Machine-learning estimates, not calculations

Q: What does estimated r2SCAN+rVV10 give for Cmcm CrB(010) on Fm-3m HoS(100)?
A: The interfacial work of separation is 2.51 J/m2.